Estimates, from a fitted model

Columns: ML-estimated atomic volume [Å³/atom]; ML-estimated thermal conductivity [W/(cm K)]
BaRuF6 is 14.41, 0.0143
CeS2O8 is 13.65, 0.0267
Rb3Fe3Si5O16 is 14.55, 0.0337
Na2MgH6C4N4O3 (P-1) is 11.35, 0.0211
Rb5AgGe2S7 is 29.6, 0.0052
Cu4SnSb6 is 22.4, 0.188
Sr2YbMn3NbO9 is 12.82, 0.0227
Sr6Sn7S20 is 23.3, 0.0097
LaO0.07F0.93BiS2 (P4/nmm, #129) is 22.6, 0.0144
NiS2F6 is 14.69, 0.0196
Ba6MnC2N7 is 20.4, 0.0140
Si3Sn4Cl2 is 25.5, 0.176
EuAl3Te6 is 32.1, 0.0099
Si3H18WS2N2O13 is 9.83, 0.0120
H13C17N12 is 10.99, 0.0367
Tb3TlO is 21.9, 0.156
Ti3AsO8 (C2/m, #12) is 11.15, 0.0364
Sm3Nb7Sb4 is 21.7, 0.105
Cs5ReS6 is 35.7, 0.0070
Cs5H3AgO3Se is 25.9, 0.0058
CaFeCuSi2O9 is 12.49, 0.0281
Na4Zn7As7 is 20.6, 0.0184
Tl2ZrCl6 is 27.9, 0.0058
YZn4Co3O12 is 10.05, 0.0361
Rb3TaC4O16 (P-1, #2) is 15.70, 0.0129
Y5Pd2Si4 is 21.1, 0.0474
Nb3I5O2 is 26.7, 0.0184
CaC5O6Al3H5 is 11.31, 0.0295
LuBSn is 17.80, 0.266
Na2Mg(SO4)2·2H2O (P-1) is 10.21, 0.0164
Ag2Zn2Te3O9 (P63/m, #176) is 15.10, 0.0099
Tb2Ga is 26.1, 0.0475